Values estimated by a neural network for real and hypothetical materials (not calculations)

ML-r²SCAN+rVV10 predicts that Sb2Te2S (space group Pnma, orthorhombic) has a cohesive energy (E_coh) of 2.8 eV per atom. ML-r2SCAN gives ScVAs (space group Pnma, orthorhombic) a cohesive energy (E_coh) of 4.9 eV per atom. ML-r2SCAN gives KIn(CO3)2 (space group P2_1/c, monoclinic) a cohesive energy (E_coh) of 5.3 eV per atom. ML-r²SCAN+rVV10 gives GdSc15O24 (space group C2, monoclinic) a cohesive energy (E_coh) of 7.3 eV per atom. ML-r2SCAN gives GaZr2Te (space group P1, triclinic) a cohesive energy (E_coh) of 4.9 eV per atom. ML-r²SCAN+rVV10 gives P40H10C12O5F8 (space group P21/c) a cohesive energy (E_coh) of 4.4 eV per atom. ML-r2SCAN predicts that MgAl2C2 (space group P6_3/mmc, hexagonal) has a cohesive energy (E_coh) of 5.0 eV per atom. ML-r2SCAN gives Sc4ThIr2In (space group R-3m) a cohesive energy (E_coh) of 5.6 eV per atom. ML-r²SCAN+rVV10 predicts that CuTeSe4 (space group C2/m, monoclinic) has a cohesive energy (E_coh) of 2.9 eV per atom. ML-r2SCAN predicts that CrCoZn2 (space group P4mm) has a cohesive energy (E_coh) of 2.7 eV per atom. ML-r²SCAN+rVV10 gives Sc3Hf4N8 (space group C2/m, monoclinic) a cohesive energy (E_coh) of 7.2 eV per atom. ML-r2SCAN predicts that HfV24Fe3Ir3Ru (space group P21/m) has a cohesive energy (E_coh) of 5.3 eV per atom. ML-r2SCAN gives Ca3Re4O17 (space group P-3m1, trigonal) a cohesive energy (E_coh) of 5.8 eV per atom. ML-r²SCAN+rVV10 predicts that YZn2HgBiTe7 (space group Cmc21) has a cohesive energy (E_coh) of 2.9 eV per atom. ML-r2SCAN predicts that SrFe7Si3 (space group P4/nmm, tetragonal) has a cohesive energy (E_coh) of 4.5 eV per atom. ML-r²SCAN+rVV10 gives YScBiSe (space group R3m, rhombohedral) a cohesive energy (E_coh) of 4.8 eV per atom.